ML-r2SCAN meta-GGA predicts that PdSnSi22O48 (space group C2/m) (remark: without LO-TO splitting) has a highest phonon wavenumber at q = 0 (without LO–TO splitting) of 1150 cm^-1.

ML-r2SCAN meta-GGA predicts that O12 Pb1 Sc2 Se4 (space group I-4) (remark: without LO-TO splitting) has a highest phonon wavenumber at q = 0 (without LO–TO splitting) of 839 cm^-1.

ML-r2SCAN+rVV10 gives AlSiNSeF2 (space group P21/c) (remark: without LO-TO splitting) a highest phonon wavenumber at q = 0 (without LO–TO splitting) of 1030 cm^-1.

ML-r2SCAN meta-GGA gives defect chalcopyrite zinc aluminum selenide (remark: without LO-TO splitting) a highest phonon wavenumber at q = 0 (without LO–TO splitting) of 375 cm^-1.

ML-r2SCAN meta-GGA gives C2 La1 O6 Sc1 (space group P-1) (remark: without LO-TO splitting) a highest phonon wavenumber at q = 0 (without LO–TO splitting) of 1491 cm^-1.

ML-r2SCAN meta-GGA predicts that As2 Ba1 Mo1 O8 (space group Imm2) (remark: without LO-TO splitting) has a highest phonon wavenumber at q = 0 (without LO–TO splitting) of 931 cm^-1.

ML-r2SCAN+rVV10 predicts that As2 Cd1 Ti1 (space group I-42d) (remark: without LO-TO splitting) has a highest phonon wavenumber at q = 0 (without LO–TO splitting) of 313 cm^-1.

ML-r2SCAN meta-GGA predicts that B4 Ga3 Lu1 O12 (space group P3) (remark: without LO-TO splitting) has a highest phonon wavenumber at q = 0 (without LO–TO splitting) of 1344 cm^-1.

ML-r2SCAN meta-GGA gives NiCrTe4 (space group C2/m) (remark: without LO-TO splitting) a highest phonon wavenumber at q = 0 (without LO–TO splitting) of 236 cm^-1.

ML-r2SCAN meta-GGA gives S32 Tc1 Ti15 (space group Cm) (remark: without LO-TO splitting) a highest phonon wavenumber at q = 0 (without LO–TO splitting) of 409 cm^-1.

ML-r2SCAN+U predicts that Ge2 Lu2 Ni2 O9 (space group P2_1) (remark: without LO-TO splitting) has a highest phonon wavenumber at q = 0 (without LO–TO splitting) of 804 cm^-1.

ML-r2SCAN meta-GGA predicts that Al2 Mo1 Nb2 O14 W1 (space group P6_322) (remark: without LO-TO splitting) has a highest phonon wavenumber at q = 0 (without LO–TO splitting) of 1033 cm^-1.